Estimates for ideal, clean interfaces

| Formula | Method | Remark | Ideal work of separation [J/m2] |
|---|---|---|---|
| hexagonal ZrB2(10-11) with a fcc Pt(110) overlayer | ML-r2SCAN+rVV10 | - | 4.71 |
| tetragonal Ca4As2O(001) with a cubic KHgF3(100) overlayer | ML-r2SCAN+rVV10 | - | 2.76 |
| P21/m ZrTe3(001) on P3121 AlAsO4(01-12) | ML-r2SCAN+rVV10 | this method failed a lab check: work of separation | 0.45 |
| rhombohedral CuAlO2(01-12) with a tetragonal AlInAs2(100) [zincblende (110)] overlayer | ML-r2SCAN+rVV10 | - | 1.06 |
| Rh(001) on CdF2(110) (fluorite structure) | ML-r2SCAN+rVV10 | this method failed a lab check: a work of adhesion's change between two substrates | 1.42 |
| trigonal Hf2N2S(0001) with a cubic Rb2Te(111) overlayer | ML-r2SCAN+rVV10 | - | 0.44 |
| Fm-3m Co(111) on Pm-3m CuAu3(100) | ML-r2SCAN+rVV10 | - | 3.44 |
| hexagonal NbN(10-10) with a cubic V3Sb(110) overlayer | ML-r2SCAN+rVV10 | - | 4.19 |
| monoclinic HfSe3(001) with an orthorhombic NiSi(111) overlayer | ML-r2SCAN+rVV10 | this method failed a lab check: work of separation | 1.14 |
| bcc W(110) with a hexagonal Tm(10-11) overlayer | ML-r2SCAN+rVV10 | - | 3.7 |
| C15 MgCu2(100) with a cubic TaN(100) overlayer | ML-r2SCAN+rVV10 | - | 1.84 |
| fcc Ag(100) with a pyrite-type PdSb2(100) overlayer | ML-r2SCAN+rVV10 | - | 1.54 |
| zinc-blende ZnTe(110) with a monoclinic As2Te3(201) overlayer | ML-r2SCAN+rVV10 | - | 0.23 |
| orthorhombic PdSi(011) with a fcc Ag(100) overlayer | ML-r2SCAN+rVV10 | - | 2.14 |
| I4/mcm Ta2B(001) on F-43m CuI(100) | ML-r2SCAN+rVV10 | this method failed a lab check: work of separation | 2.02 |
| tetragonal CoGa3(001) with a tetragonal NbAs(001) overlayer | ML-r2SCAN+rVV10 | - | 3.74 |